A fitted model's guesses (not simulated directly)

| Compound | Space group | System | Functional | Remark | Result |
|---|---|---|---|---|---|
| germanium disulfide | #14 | Ga_Ge defect | ML-HSE06 hybrid DFT | further charges may be stable | transition level above valence band (0/-1) 0.75 eV |
| a-SiO2/a-HfO2 interface with Al–Te oxide interlayer (cation ratio 75:25) | - | - | ML-r2SCAN meta-GGA | a learned potential made the glass; this method failed a lab check; the HfO2 is largely crystalline | threshold shift -0.069 V |
| ordered Hg0.25Cd0.75Te | #31 | Cd_Hg defect, defect formation energy minimized over growth conditions | ML-r²SCAN+rVV10 with HSE06 band edges | further charges may be stable | formation energy with Fermi level in mid gap -0.05 eV |
| Mn1 Ru1 Ta1 Ti1 | #216 | - | ML-r2SCAN meta-GGA | - | shear modulus 122 GPa |
| Cr2 Mn4 Pt1 Ti1 | #31 | - | ML-r2SCAN meta-GGA | - | formation energy -0.21 eV per atom |
| Pt dissolved in Rh at 700 K | - | - | ML-r2SCAN meta-GGA | - | free energy of segregation to grain boundaries -0.22 eV |
| Al1 Be1 P5 Si3 | #1 | - | ML-HSE06 hybrid DFT | - | estimated band gap 1.54 eV |
| Ti2Ag2S | R-3m | (0001) surface | ML-r²SCAN+rVV10 | - | surface energy 1.05 J/m² |
| amorphous Pb0.55Bi0.45Ox | - | - | ML-r2SCAN meta-GGA | a learned potential made the glass | static dielectric constant 20.8 |
| SiGe (Ge content 90.625%)/SiGe (Ge content 25%) heterostructure, strained to Si0.25Ge0.75 (001) | - | - | ML-HSE06+SOC | this method failed a lab check | electron barrier from the first layer into the second -0.55 eV |
| Al1 In8 Mn2 Rh2 Sc3 | #166 | - | ML-r2SCAN meta-GGA | - | formation energy -0.41 eV per atom |
| Be1 La2 O4 (301) | #15 | from the bulk band edges | ML-r2SCAN meta-GGA | - | ionization energy 5.35 eV |
| CrFeCo | P3m1 | - | ML-r2SCAN meta-GGA | - | shear modulus 103 GPa |
| C2/c LiTa3O8(110) on C2/m Al2O3(100) | - | - | ML-r²SCAN+rVV10 | this method failed a lab check | work of separation 0.79 J/m² |
| Al1 Cr1 Fe1 Ru1 | #216 | - | ML-r2SCAN meta-GGA | - | bulk modulus 169 GPa |
| amorphous Ga–Ge–Te–Se (5 at.% Ga, 38 at.% Ge, 11 at.% Te and 46 at.% Se) | - | - | an ML model of a learned potential | - | density 4.70 g/cm³ |
| Bi2 K3 La1 Te6 | #12 | - | ML-r²SCAN+rVV10 | - | hole mass 1.22 m_e |
| amorphous Si0.46La0.39Ta0.15Ox | - | - | ML-HSE06 hybrid DFT | a learned potential made the glass | estimated gap with tail states 5.50 eV |
| Ca1 Cu1 S1 Se2 Y1 (011) | #63 | from the bulk band edges | ML-r2SCAN meta-GGA | - | ionization energy 5.63 eV |
| Br2 Cs2 Tc1 Te2 | #224 | - | ML-r²SCAN+rVV10 | - | hole mass 1.20 m_e |
| Ti8 Zn3 | #12 | - | ML-r2SCAN meta-GGA | - | plasma frequency 1.79 eV |
| amorphous Hf–Sb–Te (15 at.% Hf, 4 at.% Sb and 81 at.% Te) | - | - | ML-r²SCAN+rVV10 | a learned potential made the glass | formation energy -0.18 eV/atom |
| Cu1 Mg1 N4 W2 | #164 | - | ML-r2SCAN meta-GGA | - | bulk modulus 267 GPa |
| B2 La1 N4 Rh1 | #65 | - | ML-r2SCAN meta-GGA | - | bulk modulus 191 GPa |